Estimates for ideal, clean interfaces

Calculations on CaZrO3(010) (Pnma) with a MgGeP2(001) (I-42d) overlayer with ML-predicted r²SCAN+rVV10 yield a work of separation of 1.23 J/m².